formula	theory	remark	material density [g/cm3]
glassy P24S8Sb26Se42	ML-r2SCAN+rVV10	a learned potential made the glass	4.43
glassy As42Ge43Se15	ML-r2SCAN+rVV10	a learned potential made the glass	4.97
non-crystalline Co87Nb8Si5	ML-r²SCAN	a learned potential made the glass	8.71
amorphous As29Sb71	ML-r2SCAN+rVV10	a learned potential made the glass	5.92
amorphous Co33Fe40B22Ta5	ML-r²SCAN	a learned potential made the glass	8.54
glassy Hf0.58Al0.32Y0.1OxNy (N/(N+O) = 0.09)	ML-r2SCAN+rVV10	a learned potential made the glass	7.52
amorphous Co81B15W4	ML-r²SCAN	a learned potential made the glass	9.21
amorphous Zr68Ti17O15 oxide	ML-r2SCAN+rVV10	a learned potential made the glass	5.19
glassy Zn0.54Ge0.32Hf0.14O1.46	ML-r2SCAN+rVV10	a learned potential made the glass	5.85
amorphous La40In28Sb18Ga14 oxide	ML-r2SCAN+rVV10	a learned potential made the glass	6.20
glassy Al0.51Si0.49OxNy (N/(N+O) = 0.65)	ML-r2SCAN+rVV10	a learned potential made the glass	3.03
glassy Ga0.75Zr0.25O1.625	ML-r2SCAN+rVV10	a learned potential made the glass	5.25
amorphous Sn74W26 oxide	ML-r2SCAN+rVV10	a learned potential made the glass	6.49
glassy Al0.5Lu0.5O1.5	ML-r2SCAN+rVV10	a learned potential made the glass	6.56
amorphous Si76Al13P11	ML-r²SCAN	a learned potential made the glass	3.44
glassy Sb27Se42Te31	ML-r2SCAN+rVV10	a learned potential made the glass	5.43
glassy Ge31S16Te53	ML-r2SCAN+rVV10	a learned potential made the glass	4.90
glassy Zr0.93Ge0.07O2	ML-r2SCAN+rVV10	a learned potential made the glass	5.46
glassy Si0.72Al0.21Ge0.07O1.895	ML-r2SCAN+rVV10	a learned potential made the glass	2.41
amorphous Ta86Al14 oxide	ML-r2SCAN+rVV10	a learned potential made the glass	7.04
glassy B0.53Ba0.29Zr0.18O1.445	ML-r2SCAN+rVV10	a learned potential made the glass	4.07
glassy Te0.76Zr0.14Ba0.1O1.9	ML-r2SCAN+rVV10	a learned potential made the glass	5.40
amorphous Co73Sr27 oxynitride with 17% N	ML-r2SCAN+rVV10	a learned potential made the glass	5.12
amorphous Si30As26Se34Te10	ML-r2SCAN+rVV10	a learned potential made the glass	3.78
amorphous Al58Na25B17 oxide	ML-r2SCAN+rVV10	a learned potential made the glass	2.57
glassy Nb0.43Al0.35Hf0.22O2.04	ML-r2SCAN+rVV10	a learned potential made the glass	5.25
non-crystalline Mo45Ni43P12	ML-r²SCAN	a learned potential made the glass	9.17
glassy Si0.51Y0.37Ti0.12O1.815	ML-r2SCAN+rVV10	a learned potential made the glass	3.68
amorphous Al68K16Si12Sr4 oxide	ML-r2SCAN+rVV10	a learned potential made the glass	2.75
amorphous La54Zr23Sr15Y8 oxide	ML-r2SCAN+rVV10	a learned potential made the glass	5.70
glassy In13S61Se26	ML-r2SCAN+rVV10	a learned potential made the glass	3.33
amorphous As28S40Se32	ML-r2SCAN+rVV10	a learned potential made the glass	3.50